Values estimated by a neural network for known or invented materials (not first-principles results):

We ran ML-r²SCAN on tetragonal LaYSb2O8 (I-4, no. 82) and found that its electron effective mass is 0.47 m_e.

When tetragonal RaSm2PdO5 (P4/mbm, no. 127) is calculated with ML-r²SCAN, the electron effective mass is 4.5 m_e.

When monoclinic SrSn(SeO3)2 (C2/c, no. 15) is calculated with ML-r2SCAN+U, the electron effective mass is 1.55 m_e.

When Y2TiSnO7 (Imma) is calculated with ML-r²SCAN, the electron effective mass is 2.07 m_e.

When Ag2ZnSiS4 (I-4) is calculated with ML-HSE06 with spin-orbit coupling where it matters, over all directions, the electron effective mass is 0.241 m_e.

We ran ML-r²SCAN on monoclinic PrSiS3 (P21/c, no. 14) and found that its electron effective mass is 1.42 m_e.

When triclinic Ba6Ta6Ni2P12O47 (P-1, no. 2) is calculated with ML-r2SCAN+U, the electron effective mass is 19.5 m_e.

We ran ML-r2SCAN+rVV10 on monoclinic N5Cl3O5F2 (P21/c, no. 14) and found that its electron effective mass is 6.8 m_e.

We ran ML-r2SCAN+rVV10 on monoclinic Na3GdI6 (P21/c, no. 14) and found that its electron effective mass is 27.0 m_e.

We ran ML-r2SCAN+U+rVV10 on triclinic K4Na4InFe7Br32 (P1, no. 1) and found that its electron effective mass is 33 m_e.

When monoclinic K2Ni(C4O2S2)2·2H2O (P21/c, no. 14) is calculated with ML-r2SCAN+rVV10, the electron effective mass is 10.2 m_e.

We ran ML-r²SCAN on rhombohedral NaVF6 (R-3m, no. 166) and found that its electron effective mass is 16.1 m_e.